# A fitted model's guesses for real and hypothetical materials (not calculations)

* NaMn4B4 (space group P42/n), (100) surface: ML-r2SCAN surface energy γ 1.64 J m-2
* ZnBe<sub>4</sub>Te<sub>5</sub>(110) slab (space group C2, #5): ML-r2SCAN+rVV10 ionization potential (IP) 5.58 eV
* La2OsNi (space group P4/mmm), (102) surface: ML-r2SCAN surface energy γ 0.87 J m-2
* P21/c SrBiO3(10-1) on P63mc ZnO(10-10): ML-r2SCAN+rVV10 (remark: this method failed a lab check) ideal work of separation (W<sub>sep</sub>) 1.46 J m-2
* amorphous Pb–Al (72 at.% Pb and 28 at.% Al): ML-r2SCAN with HSE06's shift (remark: a learned potential made the glass; this method failed a lab check) estimated optical band gap (Tauc) 1.27 eV
* TbVO4 (space group Cmc21): ML-HSE06 (remark: 4f levels left out) estimated E<sub>gap</sub> 3.59 eV
* Pm-3m MgPd(110) on P-4m2 AlInAs2(100) [zincblende (110)]: ML-r2SCAN+rVV10 (remark: this method failed a lab check) ideal work of separation (W<sub>sep</sub>) 1.67 J m-2
* Hf5Sn3 on CdTe(001): ML-r2SCAN specific interface energy γ<sub>i</sub> 0.28 J m-2
* Rb4KF5 (space group I4): ML-r2SCAN estimated E<sub>gap</sub> 6.42 eV
* amorphous Fe–Ta–P (66 at.% Fe, 16 at.% Ta and 18 at.% P): ML-r2SCAN (remark: a learned potential made the glass) material density 9.34 g cm⁻³
* NbGeGa (space group P4/nmm, #129): ML-r2SCAN+rVV10 formation energy per atom -0.32 eV per atom
* Cd<sub>3</sub>BiAsPt<sub>5</sub>F<sub>4</sub> (space group R-3m, #166): ML-HSE06 estimated E<sub>gap</sub> 0.00 eV
* Ti10Sb8SeS (space group Pca21), S and Sb on each other's sites, charge: 0: ML-r2SCAN ΔE for site exchange of a nearby atom pair 0.83 eV
* Sc3ReSi3 (space group Pnma), (011) surface: ML-r2SCAN surface energy γ 1.63 J m-2
* BaLaGaO<sub>4</sub>(012) slab (space group P2<sub>1</sub>2<sub>1</sub>2<sub>1</sub>, #19): ML-r2SCAN surface energy γ 1.05 J m-2
* Er3CuSnS7 (space group P63), Ir on Sn's site: ML-r2SCAN with HSE06 band edges (remark: further charges may be stable; 4f levels left out) charge-state transition level (+/0) referenced to the VBM 0.74 eV
* amorphous Si43B22P21Zr14 oxide: ML-r2SCAN with HSE06's shift (remark: a learned potential made the glass; this method failed a lab check) estimated optical band gap (Tauc) 6.09 eV
* ordered K<sub>0.5</sub>Li<sub>0.5</sub>O (space group P6<sub>3</sub>/mmc, #194): ML-r2SCAN estimated E<sub>gap</sub> 2.29 eV
* Sc<sub>2</sub>MnGeSi(100) slab (space group C2/m, #12): an ML model of the study of adsorption in HSE06 (starting from r2SCAN's structures) S adsorption energy (HSE06) -2.93 eV
* InAs0.8125P0.1875/Al0.3125Ga0.6875P0.125Sb0.875 on In0.3125Ga0.6875As(001): ML-HSE06 + spin-orbit coupling (remark: this method failed a lab check) valence band offset ΔE<sub>v</sub> (positive if lower in the second layer) -0.57 eV
* ordered Sr<sub>0.5</sub>Ca<sub>0.5</sub>AlN(100) slab (space group P4mm, #99): ML-r2SCAN surface energy γ 0.81 J m-2
* AgZnInTe<sub>3</sub> (space group Cm, #8), substitutional Sn on the In site (Sn<sub>In</sub>): ML-HSE06 (remark: further charges may be stable) charge-state transition level (0/−) referenced to the VBM 0.95 eV
* amorphous As83Ta17 oxide: ML-r2SCAN (remark: a learned potential made the glass) estimated gap with tail states 3.32 eV
* La3Pd7Sb4 (space group C2/m), (11-2) surface: ML-r2SCAN work function Φ 3.79 eV